Predictions of a model fitted to DFT for real and hypothetical materials (not calculations):

At the ML-r²SCAN+rVV10 and HSE06 level, Cu2WO5 in P4mm shows an ε_∞ of 3.56.
At the ML-r²SCAN+rVV10 level, monolayer MoTe2 on TaSe2 shows an unrelaxed W_sep of 0.34 J/m2.
According to ML-r²SCAN with HSE06 band edges, ScSb on top of GaP (100) (remark: this method failed a lab check) has an n-type Schottky barrier height of 1.00 eV.
At the ML-r2SCAN meta-GGA level, Ru3Nb on amorphous HfO2 with 4.5 O/nm² between them (remark: a learned potential made the glass; this method failed a lab check) shows an effective work function of 4.57 eV.
At the ML-r2SCAN meta-GGA level, dilute-limit Y incorporation in rhenium in P63/mmc shows an enthalpy of dissolution of the solute from its elemental form of 2.71 eV.
At the ML-r²SCAN+U level, magnesium cobalt manganese oxide (MgCo2Mn3O8) in Imm2 shows an estimated band gap of 0.54 eV.
At the ML-r²SCAN, from the Fermi surface level, intermetallic Co4ZnGa5 in P4/mmm shows a mean free-carrier plasma frequency ω_pl of 3.98 eV.
At the ML-DFT (PBEsol) level, intermetallic LaMn2Ga in Pmma shows a shear modulus of elasticity of 36.7 GPa.
At the ML-r²SCAN+rVV10 level, Ca5AmAl2PbS10 in P21/m shows an isotopically pure average lattice thermal conductivity at 300 K (r2SCAN, BTE) of 1.17 W/mK.
At the ML-r²SCAN+U+rVV10 level, magnesium zirconium nickel oxide (Mg4ZrNi2O10) in Cmm2 shows an estimated band gap of 0.91 eV.
At the ML-r²SCAN+rVV10 level, the cubic LaMg2 (100)/orthorhombic Cu2GeTe3 (010) interface (remark: this method failed a lab check) shows an interface separation energy of 2.02 J/m2.
At the ML-r2SCAN meta-GGA level, Au and Hf on each other's sites in HfAu2 in I4/mmm (charge: 0) shows a formation energy of a close antisite pair of 2.41 eV.
At the ML-r²SCAN+rVV10 level, SnSe monolayer on a Rh (110) electrode shows an unrelaxed W_sep of 3.89 J/m2.
At the ML-r²SCAN+rVV10 with HSE06 band edges level, the orthorhombic Cu2MgSiS4 (010)/tetragonal SnO (001) interface shows a VBO (Cu2MgSiS4 − SnO) of -1.18 eV.
At the ML-r²SCAN+U level, ZnCo3MnFe6GeO16 in Cm shows a bulk modulus B_0 of 179 GPa.
At the ML-r2SCAN meta-GGA level, intermetallic MnNiGa (210) in F-43m shows a r2SCAN-calculated sulfur adsorption energy ΔE_S of -2.10 eV.